# Learned estimates of DFT results for known or invented materials (not simulated directly)

We ran ML-r2SCAN on a-Ge56S30P7Si7 (remark: a learned potential made the glass) and found that its ε(0) is 19.
When a-TiO2-Ta2O5-Nb2O5-GeO2 (molar ratio 58.6:19.1:8.3:14) is calculated with ML-r2SCAN (remark: a learned potential made the glass), the ε(0) is 21.
When a-In2O3-WO3-GeO2-SiO2 (molar ratio 29:52.9:12.9:5.2) is calculated with ML-r2SCAN (remark: a learned potential made the glass), the ε(0) is 12.
When a-SiO2-ZrO2-B2O3 (molar ratio 67:29.9:3.1) is calculated with ML-r2SCAN (remark: a learned potential made the glass), the ε(0) is 6.7.
When amorphous Sc61Hf39 oxide is calculated with ML-r2SCAN (remark: a learned potential made the glass), the ε(0) is 20.
We ran ML-r2SCAN on a-Se45Ge28Te20Si7 (remark: a learned potential made the glass) and found that its ε(0) is 12.
We ran ML-r2SCAN on a-Se44As30Si19Ge7 (remark: a learned potential made the glass) and found that its ε(0) is 9.
We ran ML-r2SCAN on amorphous La64Zr18In18 oxide (remark: a learned potential made the glass) and found that its ε(0) is 24.
When a-As32Se30Te20Si18 is calculated with ML-r2SCAN (remark: a learned potential made the glass), the ε(0) is 10.
When amorphous Al50Ta34Si16 oxide is calculated with ML-r2SCAN (remark: a learned potential made the glass), the ε(0) is 10.
When amorphous Si76Al24 oxynitride with 58% N is calculated with ML-r2SCAN (remark: a learned potential made the glass), the ε(0) is 8.
We ran ML-r2SCAN on a-Si0.75Al0.17B0.08ON0.59 (remark: a learned potential made the glass) and found that its ε(0) is 6.0.
We ran ML-r2SCAN on amorphous Ca82Sn18 oxide (remark: a learned potential made the glass) and found that its ε(0) is 14.
We ran ML-r2SCAN on a-Si52W30H10O8 (2.462 g/cc) (remark: a learned potential made the glass) and found that its ε(0) is 17.
When amorphous W54C46 at 2.476 g/cm³ is calculated with ML-r2SCAN (remark: a learned potential made the glass), the ε(0) is 16.
When amorphous Zr20S30Te50 is calculated with ML-r2SCAN (remark: a learned potential made the glass), the ε(0) is 23.